Values estimated by a neural network

Cu2SrTeSe4 (space group P3121, #152) / ML-r2SCAN and r2SCAN+rVV10 / high-frequency relative permittivity: 13.6